Predictions of a model fitted to DFT for possibly hypothetical materials (not first-principles results)

Th$_2$ScN$_3$ (space group P$\bar{3}$m1, #164) by ML-r2SCAN -> compression modulus 184 GPa
P-3m1 Ni2In3(0001) on Pmmn Cu3Al(001) by ML-r2SCAN+rVV10 (remark: this method failed a lab check) -> ideal work of separation 2.2 J/m²
LiLa$_3$ScCu$_3$S$_8$ (space group P$\bar{3}$m1, #164), lanthanum on the copper site (LaCu) by ML-HSE06 (remark: further charges may be stable) -> trap level E$_t$ − E$_v$ (-/0) 2.3 eV
a-GaAsTe (atomic ratio Ga:As:Te = 19:23:58) by ML-r2SCAN (remark: a learned potential made the glass) -> total dielectric constant (electronic + ionic) 21
Ti$_2$RhIrAs$_2$ (space group Pm, #6), iridium-site vacancy (VIr) by ML-HSE06 (remark: further charges may be stable) -> trap level E$_t$ − E$_v$ (0/+) 1.0 eV
Cu(BiF$_4$)F(110) surface (space group C2/c, #15) by ML-RPBE -> OH adsorption energy (RPBE) 1.6 eV
TbCo6Fe6 intermetallic (space group P6/mmm, hexagonal) by ML-r2SCAN -> ω$_p$ 4.0 eV
Mg$_5$ZnO$_6$ (space group C2/m, #12), nitrogen dopant on an oxygen site (NO) by ML-r2SCAN with HSE06 band edges (remark: further charges may be stable) -> trap level E$_t$ − E$_v$ (-/0) 2.2 eV
ordered K$_{0.4}$Na$_{0.6}$V$_3$B$_3$ (space group P$\bar{6}$m2, #187) by ML-r2SCAN -> compression modulus 78 GPa
a-SiTeS (atomic ratio Si:Te:S = 28:65:7) by ML-r2SCAN+rVV10 (remark: a learned potential made the glass) -> energy of formation 0.0 eV atom⁻¹
La$_5$Y$_5$Al$_6$Zn$_2$ (space group Pmmm, #47) by ML-r2SCAN -> predicted band gap E$_g$ 0.0 eV
Cu$_2$Mo$_2$O$_5$ (space group P2/m, #10), neutral oxygen-site vacancy (VO), at the O-rich extreme by ML-r2SCAN -> defect formation enthalpy ΔH$_f$ 4.1 eV
Sr$_3$InBi$_3$ (space group Pnma, #62) by ML-r2SCAN+rVV10 -> modulus of elasticity in shear 19 GPa
Ba$_3$Pb$_4$Ge$_2$ (space group P$\bar{3}$m1, #164) by ML-r2SCAN -> modulus of elasticity in shear 19 GPa
orthorhombic ScSi(010) on tetragonal ZnGeP$_2$(101) by ML-r2SCAN+rVV10 with HSE06 band edges (remark: this method failed a lab check) -> n-type Schottky barrier 1.1 eV
HgSb$_2$F$_{12}$ (space group Pnma, #62) by ML-HSE06 -> clamped-ion dielectric permittivity ε(∞) 2.2
Cd2GeSiP4 (space group I-4) by ML-HSE06 -> predicted band gap E$_g$ 2.1 eV
a-Si–Y–O–N (27.4 at.% Si, 10.7 at.% Y, 43.9 at.% O and 18 at.% N) by ML-r2SCAN+rVV10 (remark: a learned potential made the glass) -> ρ 3.5 g cm⁻³
SbPSeS$_2$ (space group P2$_1$/c, #14) by ML-r2SCAN -> compression modulus 14 GPa
In0.25Al0.75As0.75P0.25/In0.375Ga0.625P on InP(001) by ML-HSE06 + SOC (remark: this method failed a lab check) -> ΔE$_v$ (In$_{0.25}$Al$_{0.75}$As$_{0.75}$P$_{0.25}$ relative to In$_{0.375}$Ga$_{0.625}$P) -0.2 eV
Ba$_3$Au$_3$Si (space group C2/m, #12) by ML-r2SCAN -> ω$_p$ 2.2 eV
KRuCs2 (space group P21) by ML-r2SCAN -> predicted band gap E$_g$ 0.0 eV
Fm-3m HoS(100) on P21/m TaSe3(10-2) by ML-r2SCAN+rVV10 (remark: this method failed a lab check) -> ideal work of separation 1.4 J/m²
Ni2IrPd3Pt12 (space group P-3m1) by ML-r2SCAN+rVV10 -> compression modulus 259 GPa